Estimates from a network trained on simulations for known or invented materials (not simulated directly).

TcTl$_{2}$Br$_{5}$I [I4mm, #107]
functional: ML-r2SCAN+rVV10 shifted to the HSE06 gap
direct absorption edge (α = 10 μm⁻¹): 2.5 eV

Y2O(AsO4) [C2/c]
functional: ML-r2SCAN shifted to the HSE06 gap
direct absorption edge (α = 10 μm⁻¹): 5.0 eV

CdLi$_{2}$I$_{4}$ [I$\bar{4}$2m, #121]
functional: ML-r2SCAN+U+rVV10 shifted to the HSE06 gap
direct absorption edge (α = 10 μm⁻¹): 4.6 eV

TaErCaTe$_{4}$CO$_{3}$ [C2/c, #15]
functional: ML-r2SCAN shifted to the HSE06 gap
direct absorption edge (α = 10 μm⁻¹): 1.9 eV

Sc$_{2}$Zn$_{2}$O$_{5}$ [P2$_{1}$/c, #14]
functional: ML-r2SCAN shifted to the HSE06 gap
direct absorption edge (α = 10 μm⁻¹): 5.5 eV

VFrSiGeS$_{7}$ [Pca2$_{1}$, #29]
functional: ML-r2SCAN shifted to the HSE06 gap
direct absorption edge (α = 10 μm⁻¹): 2.4 eV

BiLaSiO$_{5}$ [Pbca, #61]
functional: ML-r2SCAN shifted to the HSE06 gap + SOC
direct absorption edge (α = 10 μm⁻¹): 5.0 eV

CaNaBr$_{3}$ [R$\bar{3}$, #148]
functional: ML-r2SCAN+rVV10 shifted to the HSE06 gap
direct absorption edge (α = 10 μm⁻¹): 6.5 eV

Si$_{11}$H$_{12}$N$_{4}$O$_{8}$Zn$_{2}$ [P$\bar{1}$, #2]
functional: ML-r2SCAN+rVV10 shifted to the HSE06 gap
direct absorption edge (α = 10 μm⁻¹): 5.4 eV

Te20H32CoN6O12 [P-1]
functional: ML-r2SCAN+rVV10 shifted to the HSE06 gap
direct absorption edge (α = 10 μm⁻¹): 3.2 eV

CsLaTi2O6 [Pm-3m]
functional: ML-r2SCAN shifted to the HSE06 gap
direct absorption edge (α = 10 μm⁻¹): 4.1 eV

C16H10N2OTi [P-1]
functional: ML-r2SCAN+rVV10 shifted to the HSE06 gap
direct absorption edge (α = 10 μm⁻¹): 2.7 eV

Sr$_{2}$NaBr$_{5}$ [Cmcm, #63]
functional: ML-r2SCAN+rVV10 shifted to the HSE06 gap
direct absorption edge (α = 10 μm⁻¹): 6.3 eV

Ta$_{2}$AlO$_{5}$N [P1, #1]
functional: ML-r2SCAN shifted to the HSE06 gap
direct absorption edge (α = 10 μm⁻¹): 4.5 eV

Pd$_{3}$Sr$_{2}$S$_{8}$ [C2/m, #12]
functional: ML-r2SCAN shifted to the HSE06 gap
direct absorption edge (α = 10 μm⁻¹): 1.9 eV

FrAsP$_{2}$O$_{8}$ [C2/m, #12]
functional: ML-r2SCAN shifted to the HSE06 gap + SOC
direct absorption edge (α = 10 μm⁻¹): 5.6 eV

Fr2Tl2P2S6 [C2/m]
functional: ML-r2SCAN+rVV10 shifted to the HSE06 gap
direct absorption edge (α = 10 μm⁻¹): 3.8 eV

AuCuCs$_{4}$As$_{2}$ [C2/m, #12]
functional: ML-r2SCAN+rVV10 shifted to the HSE06 gap
direct absorption edge (α = 10 μm⁻¹): 2.2 eV

UCa$_{2}$Tl$_{3}$Se$_{6}$ [C2/m, #12]
functional: ML-r2SCAN+rVV10 shifted to the HSE06 gap
direct absorption edge (α = 10 μm⁻¹): 2.4 eV

MnCoTl$_{2}$Cl$_{6}$ [P$\bar{1}$, #2]
functional: ML-r2SCAN+U shifted to the HSE06 gap
direct absorption edge (α = 10 μm⁻¹): 4.7 eV

U$_{3}$Cs$_{4}$Si$_{4}$O$_{17}$ [Cm, #8]
functional: ML-r2SCAN+U shifted to the HSE06 gap
direct absorption edge (α = 10 μm⁻¹): 4.3 eV

YHfONS [P3m1]
functional: ML-r2SCAN shifted to the HSE06 gap
direct absorption edge (α = 10 μm⁻¹): 4.4 eV

CeS2Br2 [C2/m]
functional: ML-r2SCAN+rVV10 shifted to the HSE06 gap
direct absorption edge (α = 10 μm⁻¹): 2.0 eV

Fe2CrO6 [Pbcn]
functional: ML-r2SCAN+U shifted to the HSE06 gap
direct absorption edge (α = 10 μm⁻¹): 2.4 eV

C$_{13}$H$_{8}$Bi$_{2}$O$_{5}$ [P$\bar{1}$, #2]
functional: ML-r2SCAN+rVV10 shifted to the HSE06 gap
direct absorption edge (α = 10 μm⁻¹): 4.1 eV

SnMgN$_{2}$ [P3m1, #156]
functional: ML-r2SCAN+rVV10 shifted to the HSE06 gap
direct absorption edge (α = 10 μm⁻¹): 3.4 eV

Fr3Cd2Cl7 [I4/mmm]
functional: ML-r2SCAN+rVV10 shifted to the HSE06 gap
direct absorption edge (α = 10 μm⁻¹): 5.4 eV

Hg$_{5}$Ti$_{3}$Ba$_{10}$N$_{12}$F$_{6}$ [Amm2, #38]
functional: ML-r2SCAN shifted to the HSE06 gap
direct absorption edge (α = 10 μm⁻¹): 3.1 eV

In$_{11}$Cs$_{8}$I [R$\bar{3}$c, #167]
functional: ML-r2SCAN+rVV10 shifted to the HSE06 gap
direct absorption edge (α = 10 μm⁻¹): 1.3 eV

C$_{28}$H$_{28}$MnN$_{2}$O$_{12}$ [P$\bar{1}$, #2]
functional: ML-r2SCAN+rVV10 shifted to the HSE06 gap
direct absorption edge (α = 10 μm⁻¹): 4.3 eV

FeGaAc$_{2}$Ba$_{4}$O$_{10}$ [I$\bar{4}$m2, #119]
functional: ML-r2SCAN+U shifted to the HSE06 gap
direct absorption edge (α = 10 μm⁻¹): 5.1 eV

WBa$_{3}$O$_{6}$ [C2/m, #12]
functional: ML-r2SCAN shifted to the HSE06 gap
direct absorption edge (α = 10 μm⁻¹): 4.9 eV